Estimates for ideal, clean interfaces

hexagonal Lu (0001)/trigonal InSiTe<sub>3</sub> (0001)
functional: surrogate r2SCAN+rVV10
remark: this method failed a lab check: work of separation
interfacial work of separation: 1.81 J m⁻²